Estimated by a model fitted to DFT

ML-r²SCAN+rVV10 gives a Pt3Ge(101)/NbGe2(0001) junction a work of separation of 3.4 J m-2. ML-r²SCAN+rVV10 predicts that a CuInSe2(101)/InSe(0001) [P6_3/mmc] junction has a work of separation of 0.2 J m-2. ML-r²SCAN+rVV10 gives a Co2Al9(001)/RuAl(100) junction a work of separation of 6.6 J m-2. ML-r²SCAN+rVV10 gives a Ti2InN(0001)/LiO(0001) junction (remark: this method failed a lab check: work of separation) a work of separation of 11.1 J m-2.